- Ca2BiSbO6 [P2_1/c], absolute temperature 300 K: ML-r²SCAN lattice component of thermal diffusivity 1.05 mm²/s
- Rb2Zn2CdGeSe6 [P21/c], at 300 K: ML-r2SCAN+rVV10 lattice component of thermal diffusivity 0.296 mm²/s